Estimates for ideal, clean interfaces

* ZnAs(100) [Pbca]/SiO2(110) [I-42d] interface: ML-estimated r2SCAN+rVV10 work per unit area to separate the interface into two free surfaces 1.3 J m⁻²
* La(100) [Fm-3m]/HfN(100) [Fm-3m] interface: ML-estimated r2SCAN+rVV10 work per unit area to separate the interface into two free surfaces 2.2 J m⁻²
* SrGa4(103) [I4/mmm]/Ni2Si(100) [Pnma] interface: ML-estimated r2SCAN+rVV10 work per unit area to separate the interface into two free surfaces 2.6 J m⁻²
* AlGaN2(010) [Pmc21] [wurtzite (10-10)]/CdS(110) [F-43m] interface: ML-estimated r2SCAN+rVV10 work per unit area to separate the interface into two free surfaces 1 J m⁻²
* Dy(0001) [P63/mmc]/Sr2PdO3(001) [Immm] interface: ML-estimated r2SCAN+rVV10 (remark: this method failed a lab check: work of separation) work per unit area to separate the interface into two free surfaces 1.9 J m⁻²
* Ti6O(10-10) [P-31c]/PbSe(100) [Fm-3m] interface: ML-estimated r2SCAN+rVV10 (remark: this method failed a lab check: work of separation) work per unit area to separate the interface into two free surfaces 2.6 J m⁻²
* ZrRh3(111) [Pm-3m]/KBr(100) [Fm-3m] interface: ML-estimated r2SCAN+rVV10 (remark: this method failed a lab check: work of separation) work per unit area to separate the interface into two free surfaces 0.7 J m⁻²
* Pm-3m YbHg(110) on I4/mcm Co2B(211): ML-estimated r2SCAN+rVV10 work per unit area to separate the interface into two free surfaces 2.8 J m⁻²
* P63/mmc CrSb(0001) on Pca21 ZrO2(100): ML-estimated r2SCAN+rVV10 (remark: this method failed a lab check: work of separation) work per unit area to separate the interface into two free surfaces 1.6 J m⁻²
* WB2(0001) [P63/mmc]/AlSb(111)A [F-43m] interface: ML-estimated r2SCAN+rVV10 (remark: this method failed a lab check: work of separation) work per unit area to separate the interface into two free surfaces 2.8 J m⁻²
* R-3m CuInO2(11-20) on P42/mnm MgH2(110): ML-estimated r2SCAN+rVV10 work per unit area to separate the interface into two free surfaces 1.1 J m⁻²
* CaAg(111) [Cmcm]/Ni3C(11-23) [R-3c] interface: ML-estimated r2SCAN+rVV10 work per unit area to separate the interface into two free surfaces 2.7 J m⁻²
* Im-3m Nb(110) on P42/mbc PdSe(100): ML-estimated r2SCAN+rVV10 (remark: this method failed a lab check: work of separation) work per unit area to separate the interface into two free surfaces 3.8 J m⁻²
* Fm-3m Rh(111) on P212121 ZnO2H2(010): ML-estimated r2SCAN+rVV10 (remark: this method failed a lab check: work of separation) work per unit area to separate the interface into two free surfaces 1.6 J m⁻²
* Fm-3m Co2MnSi(111) on Im-3m Li(110): ML-estimated r2SCAN+rVV10 work per unit area to separate the interface into two free surfaces 2.5 J m⁻²
* ZrO2(110) [Pca21]/NdAlO3(11-20) [R-3c] interface: ML-estimated r2SCAN+rVV10 work per unit area to separate the interface into two free surfaces 2.4 J m⁻²
* MoP(0001) [P-6m2]/ZrGe2(010) [Cmcm] interface: ML-estimated r2SCAN+rVV10 work per unit area to separate the interface into two free surfaces 4.8 J m⁻²
* CeO2(110) [Fm-3m]/NdScO3(100) [Pnma] interface: ML-estimated r2SCAN+rVV10 work per unit area to separate the interface into two free surfaces 1.9 J m⁻²
* Bi2Te3(0001) [R-3m]/In6S7(101) [P21/m] interface: ML-estimated r2SCAN+rVV10 work per unit area to separate the interface into two free surfaces 0.2 J m⁻²
* Cmcm V2B3(010) on P-3m1 La2O3(01-11): ML-estimated r2SCAN+rVV10 (remark: this method failed a lab check: work of separation) work per unit area to separate the interface into two free surfaces 1.5 J m⁻²
* BP(111)B [F-43m]/AlN(11-20) [P63mc] interface: ML-estimated r2SCAN+rVV10 work per unit area to separate the interface into two free surfaces 1.5 J m⁻²
* LaGa2(10-12) [P6/mmm]/KLaO2(10-14) [R-3m] interface: ML-estimated r2SCAN+rVV10 (remark: this method failed a lab check: work of separation) work per unit area to separate the interface into two free surfaces 0.9 J m⁻²
* SrPd2(100) [Fd-3m]/Na(100) [Im-3m] interface: ML-estimated r2SCAN+rVV10 work per unit area to separate the interface into two free surfaces 1.2 J m⁻²
* Mg(0001) [P63/mmc]/W(100) [Pm-3n] interface: ML-estimated r2SCAN+rVV10 work per unit area to separate the interface into two free surfaces 2.9 J m⁻²
* Y5Si3(0001) [P63/mcm]/SrMg2Bi2(0001) [P-3m1] interface: ML-estimated r2SCAN+rVV10 (remark: this method failed a lab check: work of separation) work per unit area to separate the interface into two free surfaces 2.2 J m⁻²
* AlTaO4(010) [Pbcn]/NiF2(110) [P42/mnm] interface: ML-estimated r2SCAN+rVV10 work per unit area to separate the interface into two free surfaces 0.7 J m⁻²
* YSb(100) [Fm-3m]/Pd3Te2(010) [Cmcm] interface: ML-estimated r2SCAN+rVV10 work per unit area to separate the interface into two free surfaces 1.4 J m⁻²
* TiSe(10-10) [P63/mmc]/Ta3B2(111) [P4/mbm] interface: ML-estimated r2SCAN+rVV10 work per unit area to separate the interface into two free surfaces 2.8 J m⁻²
* I4/m Ti4O5(001) on I41/amd Mo2N(001): ML-estimated r2SCAN+rVV10 work per unit area to separate the interface into two free surfaces 3.5 J m⁻²
* K2O(111) [Fm-3m]/RbErS2(0001) [R-3m] interface: ML-estimated r2SCAN+rVV10 work per unit area to separate the interface into two free surfaces 0.6 J m⁻²
* TmTl(111) [Pm-3m]/SrMg2N2(0001) [P-3m1] interface: ML-estimated r2SCAN+rVV10 (remark: this method failed a lab check: work of separation) work per unit area to separate the interface into two free surfaces 1.4 J m⁻²
* LuMg(100) [Pm-3m]/Ti(0001) [P63/mmc] interface: ML-estimated r2SCAN+rVV10 work per unit area to separate the interface into two free surfaces 3.1 J m⁻²